Estimates for ideal, clean interfaces

P43212 ZnP2(001) on Fm-3m SrO(100) by ML-r²SCAN+rVV10 -> work of separation 0.71 J/m2
Fd-3m LaRh2(111) on P63/mmc Lu(0001) by ML-r²SCAN+rVV10 -> work of separation 2.98 J/m2
orthorhombic Mo2C(111) deposited on AlB2-type YSi2(10-11) by ML-r²SCAN+rVV10 -> work of separation 2.88 J/m2
tetragonal Bi2O2Se(101) deposited on orthorhombic K2Se3(110) by ML-r²SCAN+rVV10 -> work of separation 0.44 J/m2